ordered Nb3Ga0.5Al0.5 (space group Pm-3, No. 200) by ML-r2SCAN => mean ε2 over 800–2500 nm (interband only, no Drude term) 47.4
Be4Ga5Al3O16 (space group P-1) by ML-r2SCAN with spin–orbit coupling => conduction-band spin-splitting coefficient α 0.0000 eV Å
BaCr2O4 (space group Fd-3m, No. 227) by ML-r2SCAN shifted to the HSE06 gap => index of refraction at 589 nm 2.07
AcMg6Au4 (space group P-6m2, No. 187) by ML-r2SCAN (remark: probably metallic, and in good metals electrons carry most of the heat) => minimum lattice contribution to the thermal conductivity 0.509 W m-1 K-1